Surrogate-model predictions

a film of cubic La2O3(110) on monoclinic BiScO3(010) was studied in ML-estimated r2SCAN+rVV10, where its work of separation equals 1.82 J/m².

Within ML-estimated r2SCAN+rVV10, a film of cubic YNi2(100) on cubic VTc(110) is found to have a work of separation of 3.92 J/m².

Within ML-estimated r2SCAN+rVV10, a film of hexagonal Zr(0001) on cubic Mo(110) is found to have a work of separation of 4.62 J/m².

Ca(001) on Si3N4(10−10) (β-silicon nitride structure) was studied in ML-estimated r2SCAN+rVV10 (remark: this method failed its lab check), where its work of separation equals 2.04 J/m².

Within ML-estimated r2SCAN+rVV10, PdSi(011) with a Rh(001) overlayer (remark: this method has passed no lab check, and failed one on pairs that react) is found to have a work of separation of 4.15 J/m².

a film of cubic Cu(111) on cubic NdHg(110) was studied in ML-estimated r2SCAN+rVV10, where its work of separation equals 2.36 J/m².

a film of rhombohedral MoB2(10-14) on rhombohedral RbLaSe2(0001) was studied in ML-estimated r2SCAN+rVV10 (remark: this method failed a lab check: work of separation), where its work of separation equals 0.53 J/m².

a film of monoclinic MgV2O6(10-1) on rhombohedral NaN3(11-20) was studied in ML-estimated r2SCAN+rVV10, where its work of separation equals 0.55 J/m².

a film of cubic Nb3Sn(111) on cubic PrCd(100) was studied in ML-estimated r2SCAN+rVV10, where its work of separation equals 2.72 J/m².

Within ML-estimated r2SCAN+rVV10, Ta2C(01−12) with a Co(0001) overlayer (remark: this method has passed no lab check, and failed one on pairs that react) is found to have a work of separation of 3.96 J/m².

Within ML-estimated r2SCAN+rVV10, Fm-3m TiN(100) on I4/mmm La2BiO2(103) is found to have a work of separation of 1.14 J/m².

a film of tetragonal Mo2B(001) on orthorhombic YGe3(010) was studied in ML-estimated r2SCAN+rVV10, where its work of separation equals 4.67 J/m².

P4/mmm CuAu(101) on P6/mmm LaGa2(10-12) was studied in ML-estimated r2SCAN+rVV10, where its work of separation equals 2.37 J/m².

Within ML-estimated r2SCAN+rVV10, a film of orthorhombic AlTaO4(010) on rhombohedral KNdTe2(10-14) is found to have a work of separation of 1.05 J/m².

a film of orthorhombic W2C(010) on tetragonal MoSi2(001) was studied in ML-estimated r2SCAN+rVV10, where its work of separation equals 4.33 J/m².

a film of cubic PdSb2(111) on cubic Pb(111) was studied in ML-estimated r2SCAN+rVV10, where its work of separation equals 1.66 J/m².

Fm-3m Ag(100) on Pm-3n Nb3Pt(110) was studied in ML-estimated r2SCAN+rVV10, where its work of separation equals 2.91 J/m².

C2/m Ni3Sn4(20-1) on P-3m1 BaMg2Sb2(0001) was studied in ML-estimated r2SCAN+rVV10 (remark: this method failed a lab check: work of separation), where its work of separation equals 1.25 J/m².

a film of cubic Ir(100) on hexagonal CuS(0001) was studied in ML-estimated r2SCAN+rVV10, where its work of separation equals 2.53 J/m².

Within ML-estimated r2SCAN+rVV10, C2/c LuNbO4(010) on R-3m CaCN2(01-12) is found to have a work of separation of 0.83 J/m².

a film of tetragonal Nb3B2(100) on tetragonal PbClF(001) was studied in ML-estimated r2SCAN+rVV10 (remark: this method failed a lab check: work of separation), where its work of separation equals 1.43 J/m².

Fm-3m LaSe(100) on P63/mmc WB2(0001) was studied in ML-estimated r2SCAN+rVV10, where its work of separation equals 2.34 J/m².

Within ML-estimated r2SCAN+rVV10, MoO3(100) with a Pt(001) overlayer (remark: this method failed a lab check: a work of adhesion's change between two substrates) is found to have a work of separation of 0.81 J/m².

a film of orthorhombic Ga(111) on orthorhombic Sr2SnS4(100) was studied in ML-estimated r2SCAN+rVV10 (remark: this method failed a lab check: work of separation), where its work of separation equals 0.76 J/m².